Sr2Mg3Ge4B12 (P-1) by ML-r²SCAN (remark: without LO-TO splitting) => top zone-centre optical mode 1029 cm^-1